Estimates for ideal, clean interfaces

Formula; Theory; Remark; Interface separation energy [J m⁻²]
cubic VTc (100) on orthorhombic GeS (100); ML-r²SCAN+rVV10; this method failed a lab check: work of separation; 2.8